Machine-learning estimates, not calculations

ML-estimated HSE predicts that a potassium interstitial defect adjacent to tantalum replacing tin (K_i–Ta_Sn) in rutile SnO2 has an association energy (energy released on pairing) for E_F at midgap of -0.26 eV.

estimated HSE gives a cobalt interstitial defect adjacent to a gallium vacancy defect (Co_i–Vac_Ga) in GaN an association energy (energy released on pairing) for E_F at midgap of 4.01 eV.

ML-estimated HSE predicts that C on O's site next to N on O's site in beta-Ga2O3 [C2/m] has an association energy (energy released on pairing) for Fermi level at the host's own trapped hole's level of -1.94 eV.

ML-HSE gives a lithium interstitial defect adjacent to lanthanum replacing zinc (Li_i–La_Zn) in cubic ZnS an association energy (energy released on pairing) for La_Zn^{•} + Li_i^{•} → (La_Zn–Li_i)^{••} of -0.24 eV.

surrogate HSE gives a lithium interstitial defect adjacent to manganese replacing hafnium (Li_i–Mn_Hf) in baddeleyite-type HfO2 an association energy (energy released on pairing) for Mn_Hf′′′ + Li_i^{•} → (Mn_Hf–Li_i)′′ of 1.74 eV.

estimated HSE predicts that calcium replacing zinc adjacent to carbon replacing zinc (CaZn–CZn) in ZnSe has an association energy (energy released on pairing) for E_F at midgap of 0.43 eV.

surrogate HSE gives a lithium interstitial defect adjacent to an iron interstitial defect (Li_i–Fe_i) in Si an association energy (energy released on pairing) for E_F at midgap of 0.01 eV.

ML-HSE gives Ga on Si's site next to Mg on Hf's site in HfSiO4 [I41/amd] an association energy (energy released on pairing) for Ga_Si′ + Mg_Hf′′ → (Ga_Si–Mg_Hf)′′′ of -0.7 eV.

ML-estimated HSE gives a chromium interstitial defect adjacent to nitrogen replacing carbon (Cr_i–N_C) in 4H-SiC an association energy (energy released on pairing) for neutral pair from neutral constituents of 1.27 eV.

ML-predicted HSE predicts that a fluorine interstitial defect adjacent to chlorine replacing oxygen (F_i–Cl_O) in rhombohedral perovskite AlLaO3 has an association energy (energy released on pairing) for Cl_O^{•} + F_i′ → (Cl_O–F_i)^{×} of 0.61 eV.

surrogate HSE gives potassium replacing zirconium adjacent to arsenic replacing oxygen (KZr–AsO) in m-ZrO2 an association energy (energy released on pairing) for neutral pair from neutral constituents of 5.32 eV.

ML-HSE predicts that silicon replacing germanium adjacent to chlorine replacing oxygen (SiGe–ClO) in quartz-type GeO2 has an association energy (energy released on pairing) for neutral pair from neutral constituents of -0.19 eV.

ML-predicted HSE predicts that N on O's site next to Sn on Mg's site in MgO [Fm-3m] has an association energy (energy released on pairing) for N_O′ + Sn_Mg^{••} → (N_O–Sn_Mg)^{•} of 2.1 eV.

surrogate HSE gives substitutional strontium adjacent to substitutional magnesium (SrC–MgC) in cubic diamond (C) an association energy (energy released on pairing) for Mg_C^{•} + Sr_C^{•} → (Mg_C–Sr_C)^{••} of 7.2 eV.

surrogate HSE gives a chromium interstitial defect adjacent to a chlorine interstitial defect (Cr_i–Cl_i) in h-BN an association energy (energy released on pairing) for neutral pair from neutral constituents of 2.85 eV.

surrogate HSE predicts that an oxygen vacancy defect adjacent to carbon replacing beryllium (VO–CBe) in wurtzite BeO has an association energy (energy released on pairing) for C_Be^{••} + Vac_O^{••} → (C_Be–Vac_O)^{••••} of -2.24 eV.

ML-predicted HSE predicts that a cobalt interstitial defect adjacent to an oxygen vacancy defect (Co_i–Vac_O) in ZrHfO4 [Pc] (ordered alloy structure) has an association energy (energy released on pairing) for Vac_O′′ + Co_i′ → (Vac_O–Co_i)′′′ of 1.18 eV.

ML-estimated HSE gives gallium replacing tungsten adjacent to calcium replacing tungsten (GaW–CaW) in 2H-WS2 [P63/mmc] an association energy (energy released on pairing) for Ca_W^{×} + Ga_W′ → (Ca_W–Ga_W)′ of 0.91 eV.

ML-estimated HSE gives oxygen replacing silicon adjacent to aluminum replacing silicon (OSi–AlSi) in zinc-blende SiGe (ordered alloy structure) an association energy (energy released on pairing) for Al_Si′ + O_Si^{•} → (Al_Si–O_Si)^{×} of 0.58 eV.

surrogate HSE gives zinc replacing silicon adjacent to phosphorus replacing silicon (ZnSi–PSi) in sinoite (Si2N2O) an association energy (energy released on pairing) for neutral pair from neutral constituents of 5.6 eV.

surrogate HSE predicts that a chromium interstitial defect adjacent to titanium replacing indium (Cr_i–Ti_In) in bixbyite In2O3 has an association energy (energy released on pairing) for Ti_In^{•} + Cr_i^{•} → (Ti_In–Cr_i)^{••} of -0.18 eV.

ML-HSE predicts that a nitrogen interstitial defect adjacent to calcium replacing silicon (N_i–Ca_Si) in quartz (SiO2) [P3221] has an association energy (energy released on pairing) for Ca_Si′′ + N_i′ → (Ca_Si–N_i)′′′ of -1.29 eV.

surrogate HSE gives arsenic replacing indium adjacent to arsenic replacing indium (AsIn–AsIn) in InP an association energy (energy released on pairing) for As_In^{×} + As_In^{×} → (As_In–As_In)^{×} of 0.36 eV.

ML-predicted HSE gives tin replacing tungsten adjacent to magnesium replacing tungsten (SnW–MgW) in 2H-WSe2 [P63/mmc] an association energy (energy released on pairing) for neutral pair from neutral constituents of 0.62 eV.

ML-estimated HSE gives an iron interstitial defect adjacent to a chromium interstitial defect (Fe_i–Cr_i) in corundum (Al2O3) an association energy (energy released on pairing) for Cr_i′ + Fe_i^{×} + e⁻ → (Cr_i–Fe_i)′′ of 0.94 eV.

surrogate HSE predicts that Cl on As's site next to interstitial Ni in zinc-blende GaAs [F-43m] has an association energy (energy released on pairing) for E_F at midgap of 0.21 eV.

ML-predicted HSE gives a manganese interstitial defect adjacent to substitutional nitrogen (Mn_i–N_Ge) in Ge an association energy (energy released on pairing) for E_F at the CBM of 1.68 eV.

ML-estimated HSE predicts that a potassium interstitial defect adjacent to gallium replacing oxygen (K_i–Ga_O) in rutile TiO2 [P42/mnm] has an association energy (energy released on pairing) for neutral pair from neutral constituents of 1.05 eV.

surrogate HSE gives lanthanum replacing aluminum adjacent to germanium replacing aluminum (LaAl–GeAl) in AlN an association energy (energy released on pairing) for Ge_Al^{•} + La_Al^{•} → (Ge_Al–La_Al)^{••} of -0.23 eV.

ML-HSE predicts that Ag on Zn's site next to Hf on Zn's site in wurtzite ZnO [P63mc] has an association energy (energy released on pairing) for Ag_Zn′ + Hf_Zn^{••} → (Ag_Zn–Hf_Zn)^{•} of 1.06 eV.

ML-estimated HSE predicts that an oxygen interstitial defect adjacent to lanthanum replacing gallium (O_i–La_Ga) in CuAu-type GaInAs2 (ordered alloy structure) has an association energy (energy released on pairing) for La_Ga^{×} + O_i^{×} → (La_Ga–O_i)^{×} of 0.26 eV.